Approximate values from a learned model for real and hypothetical materials.

Compound	Symmetry	System	Functional	Remark	Result
tetragonal In5Tl2Sn (4 1 1) surface	I4/mcm	-	ML-r2SCAN	-	E_vac − E_F 3.88 eV
rhombohedral Ba3MgRhO6	R-3c	-	ML-r2SCAN+rVV10	-	average lattice thermal conductivity κ_L at 300 K without isotope scattering (Boltzmann transport equation, r2SCAN) 4.3 W/mK
monoclinic La3MnPt3Rh9	P2/m	-	ML-r2SCAN	-	bulk modulus 170 GPa
monoclinic KMnTlSe2O	Pm	-	ML-r2SCAN+rVV10	-	modulus of rigidity 10.6 GPa
tetragonal Cu2ZnO2	P4_12_12	-	ML-r2SCAN	-	estimated bandgap energy 0.74 eV
amorphous Si72Ge12Zr12Al4 oxide	-	-	ML-r2SCAN	a learned potential made the glass	static relative permittivity 5.01
Ba0.5Pb0.5Hf0.75Ti0.25O3/LaScO3 heterojunction, strained to SrTiO3 (001)	-	-	an ML model of a dielectric-dependent hybrid with spin–orbit coupling	this method failed a lab check	CBO (LaScO3 relative to Ba0.5Pb0.5Hf0.75Ti0.25O3) 2.03 eV
amorphous 70Al2O3-17B2O3-13P2O5 (mol%)	-	-	ML-r2SCAN with HSE06's shift	a learned potential made the glass; this method failed a lab check	estimated Tauc gap energy E_T 6.35 eV
film of Y2In on AlN(10-10)	-	-	ML-r2SCAN	-	specific interface energy γ_i 1.10 J/m^2
monoclinic Rb2HgI2Cl2 (0 1 1) surface	P2_1/m	-	ML-r2SCAN+rVV10	-	E_surf 0.18 J/m^2
triclinic C11H13NO3Re	P-1	-	ML-r2SCAN+rVV10	-	m_e* 11.2 m_0
FeAs2O6	C2/m	(110) surface	ML-r2SCAN	-	E_vac − E_VBM 5.37 eV
tetragonal Tl2SnYF6	I4/mmm	-	ML-r2SCAN+U	-	hole effective mass 2.18 m_0
Ag2MgGeO4	I-4	(110) surface	ML-RPBE	-	ΔE_N (RPBE) 2.41 eV
orthorhombic La2BiCuSe5	Cmc2_1	v(La)	ML-r2SCAN+rVV10 with HSE06 band edges	further charges may be stable	acceptor ionization energy (0/-) 0.03 eV
MnCoB2	Pmmn	-	ML-r2SCAN	-	bulk modulus 249 GPa